Machine-learning estimates, not calculations

compound, theory, remark, result
P6322 BaAl2O4(0001) on P63/mmc AgCoO2(0001), surrogate r2SCAN+rVV10, -, work per unit area to separate the interface into two free surfaces 1.27 J/m2
Nb(100)/Lu(10-11) interface, surrogate r2SCAN+rVV10, -, work per unit area to separate the interface into two free surfaces 3.55 J/m2
CoB(110)/SiSe2(010) interface, surrogate r2SCAN+rVV10, this method failed a lab check: work of separation, work per unit area to separate the interface into two free surfaces 0.9 J/m2
Pmmn RuB2(110) on I-42m Ag2ZnSnS4(001), surrogate r2SCAN+rVV10, this method failed a lab check: work of separation, work per unit area to separate the interface into two free surfaces 1.09 J/m2
P63/mmc InGaO3(10-12) on Fm-3m Mg2Ge(110), surrogate r2SCAN+rVV10, -, work per unit area to separate the interface into two free surfaces 1.81 J/m2
NbGa3(112)/MgPdF6(01-12) interface, surrogate r2SCAN+rVV10, this method failed a lab check: work of separation, work per unit area to separate the interface into two free surfaces 2.97 J/m2
ZrSiO4(100)/MgH2(110) interface, surrogate r2SCAN+rVV10, -, work per unit area to separate the interface into two free surfaces 0.97 J/m2
Ibam Ti6Ge5(010) on Fm-3m Ca(111), surrogate r2SCAN+rVV10, -, work per unit area to separate the interface into two free surfaces 1.95 J/m2
Ni2In3(10-10)/ZrTe(10-11) interface, surrogate r2SCAN+rVV10, -, work per unit area to separate the interface into two free surfaces 2.41 J/m2
Al(001) on Al-ended Nb2AlC(0001) (211 MAX structure), surrogate r2SCAN+rVV10, "this method has passed no lab check, and failed one on pairs that react", reversible work per unit area to separate the interface into two free surfaces 2.55 J/m2
Nb2B3(010)/SiC2N4(110) interface, surrogate r2SCAN+rVV10, this method failed a lab check: work of separation, work per unit area to separate the interface into two free surfaces 1.22 J/m2
CaAg(010)/RbTbSe2(11-20) interface, surrogate r2SCAN+rVV10, this method failed a lab check: work of separation, work per unit area to separate the interface into two free surfaces 0.89 J/m2
I4/mmm Y2BiO2(001) on P63/mmc NiSb(10-11), surrogate r2SCAN+rVV10, -, work per unit area to separate the interface into two free surfaces 2.65 J/m2
TaAs2(10-1)/LiOH(001) interface, surrogate r2SCAN+rVV10, this method failed a lab check: work of separation, work per unit area to separate the interface into two free surfaces 0.28 J/m2
Cd(0001)/VB(111) interface, surrogate r2SCAN+rVV10, -, work per unit area to separate the interface into two free surfaces 1.89 J/m2
Nb3Pt(110)/Ti2AlN(0001) interface, surrogate r2SCAN+rVV10, -, work per unit area to separate the interface into two free surfaces 4.95 J/m2
FeRh(100)/SrSnO3(010) interface, surrogate r2SCAN+rVV10, this method failed a lab check: work of separation, work per unit area to separate the interface into two free surfaces 3.31 J/m2
KMgF3(100)/Si3Ge(110) [diamond structure (100)] interface, surrogate r2SCAN+rVV10, -, work per unit area to separate the interface into two free surfaces 0.52 J/m2
Mo2N(100)/V2AlC(0001) interface, surrogate r2SCAN+rVV10, -, work per unit area to separate the interface into two free surfaces 4.99 J/m2
Cu3Sn(100)/Hf3Ge2(100) interface, surrogate r2SCAN+rVV10, -, work per unit area to separate the interface into two free surfaces 2.83 J/m2
NbP(001)/RhTe(10-10) interface, surrogate r2SCAN+rVV10, -, work per unit area to separate the interface into two free surfaces 2.67 J/m2
MgWO4(010)/SiO2(100) (I-42d) interface, surrogate r2SCAN+rVV10, -, work per unit area to separate the interface into two free surfaces 1.43 J/m2
Im-3m Fe(110) on Pnma BiCuS2(001), surrogate r2SCAN+rVV10, this method failed a lab check: work of separation, work per unit area to separate the interface into two free surfaces 2.21 J/m2
Ti9Se2(100)/cubic HfO2(110) interface, surrogate r2SCAN+rVV10, this method failed a lab check: work of separation, work per unit area to separate the interface into two free surfaces 2.53 J/m2
MgAu(111)/Ga2Te5(100) interface, surrogate r2SCAN+rVV10, this method failed a lab check: work of separation, work per unit area to separate the interface into two free surfaces 1.01 J/m2
Pt2Si(100)/rhombohedral BaTiO3(11-20) interface, surrogate r2SCAN+rVV10, this method failed a lab check: work of separation, work per unit area to separate the interface into two free surfaces 1.35 J/m2
LaZn(100)/VNi3(112) interface, surrogate r2SCAN+rVV10, -, work per unit area to separate the interface into two free surfaces 3.39 J/m2
Ni(100)/V3Si(100) interface, surrogate r2SCAN+rVV10, -, work per unit area to separate the interface into two free surfaces 5.39 J/m2
Os(10-11)/Dy(10-10) interface, surrogate r2SCAN+rVV10, -, work per unit area to separate the interface into two free surfaces 4.21 J/m2
Sn(100) on RuO2(101) (rutile structure), surrogate r2SCAN+rVV10, "this method has passed no lab check, and failed one on pairs that react", reversible work per unit area to separate the interface into two free surfaces 1.47 J/m2
P-3m1 La2O2S(01-11) on P-3m1 SrZn2As2(10-11), surrogate r2SCAN+rVV10, -, work per unit area to separate the interface into two free surfaces 1.16 J/m2
Zr(10-10)/ScB2(0001) interface, surrogate r2SCAN+rVV10, -, work per unit area to separate the interface into two free surfaces 7.76 J/m2